| crystal | space group | case | functional | remark | result |
|---|---|---|---|---|---|
| V$_2$H contact to SiGe(110) | - | - | ML-r2SCAN with HSE06 band edges | this method failed a lab check | n-type SBH 0.62 eV |
| Ga$_4$Pt$_3$NiCa$_2$ | P-4m2, no. 115 | - | ML-r2SCAN | - | B$_0$ 111 GPa |
| RhCaSrP | Amm2, no. 38 | - | ML-r2SCAN | - | shear modulus of elasticity 25.9 GPa |
| As$_5$F$_3$ | P-3, no. 147 | (0001) surface plane | ML-r2SCAN | - | IP 6.14 eV |